Formula	Space group	Functional	Δn (long-wavelength limit)
BaSc2BeO5	P21/c	ML-r2SCAN shifted to the HSE06 gap	0.033
tin vanadium oxide Sn15VO24	P1, triclinic	ML-r2SCAN+U shifted to the HSE06 gap	0.064